V13S16 (vanadium sulfide) (P-1), (010) facet / ML-r²SCAN / E_vac − E_VBM: 5.12 eV